Rough figures, taken from calculations and perturbed at random.

Approximate DFT-HSE06 binding energy of the complex (neutral defects, positive if bound) for a Cu–H defect pair (Cu$_{\mathrm{Zn}}$–H$_{\mathrm{i}}$) in ZnO: 1.3 eV.
Approximate DFT-HSE06 puts the binding energy of the complex (neutral defects, positive if bound) for a F–F defect pair (F$_{\mathrm{O}}$–F$_{\mathrm{O}}$) in quartz-type GeO$_{2}$ at about 2.8 eV.
The entry for Mg on Ti's site next to interstitial H in tetragonal SrTiO3 (I4/mcm) (remark: sensitive to the host's soft mode; the perfect host can distort, which the reference lacks; the host may rearrange around Mg_Ti(0)) records the approximate DFT-HSE06 binding energy of the complex (neutral defects, positive if bound) as 2.79 eV.
The approximate DFT-HSE06 result for the binding energy of the complex (neutral defects, positive if bound) of Se on P's site next to Se on P's site in zinc-blende InP (F-43m) is about -0.37 eV.
The approximate DFT-HSE06 result for the binding energy of the complex (neutral defects, positive if bound) of a Ge–O defect pair (Ge$_{\mathrm{Y}}$–O$_{\mathrm{i}}$) in bixbyite Y$_{2}$O$_{3}$ is about 2.33 eV.
Estimated binding energy of the complex (neutral defects, positive if bound) for Pt on Si's site next to Te on Si's site in diamond cubic Si (Fd-3m) (approximate DFT-HSE06): 1.63 eV.
Property: binding energy of the complex (neutral defects, positive if bound); system: a Ca–Zn defect pair (Ca$_{\mathrm{Ga}}$–Zn$_{\mathrm{Ga}}$) in GaN; approximate DFT-HSE06 value: about 0.40 eV.
